Output of a DFT surrogate for known or invented materials:

compound	symmetry	system	method	remark	result
Y2MgAu2Se5	P3m1, No. 156	-	ML-HSEsol	-	optical permittivity ε_opt 6.30
Ta2W2AlC3	P63/mmc	neutral Al vacancy, Al-rich	ML-r²SCAN	-	defect formation energy 1.24 eV
CdInSbTe	R3m, No. 160	-	ML-r2SCAN+rVV10	-	E_form -0.33 eV/atom
HfIr3(110) (Pm-3m)/KCl(100) (Fm-3m) junction	-	-	ML-r2SCAN+rVV10	this method failed a lab check	work of separation per unit area 0.78 J/m²
Tl2Bi4Br3NO11	R-3, No. 148	-	ML-HSE	-	predicted electronic band gap 3.05 eV
glassy (P2O5)0.514(La2O3)0.211(Ga2O3)0.11(ZrO2)0.165	-	-	ML-r2SCAN with HSE06's shift	a learned potential made the glass; this method failed a lab check	predicted Tauc gap 6.27 eV
glassy (HfO2)0.81(Lu2O3)0.113(Ta2O5)0.048(La2O3)0.03	-	-	ML-r2SCAN with HSE06's shift	a learned potential made the glass; this method failed a lab check	predicted Tauc gap 5.22 eV
Ca2SnAs2	P4/mbm, No. 127	(111) slab	ML-r2SCAN+rVV10	-	work function 3.71 eV
GaAl3	P63/mmc	-	ML-r²SCAN	-	ħω_p 9.91 eV
CaMg2N2	P-3m1, No. 164	Mn substitutional on N	ML-HSE	further charges may be stable	(1+/0) CTL above the VBM 1.81 eV
Ba2MgZnCr4O16	P-3m1, No. 164	-	ML-r²SCAN	-	shear modulus 27.4 GPa
ZnNiGeO4	Cmcm, No. 63	-	ML-HSE	-	predicted electronic band gap 3.37 eV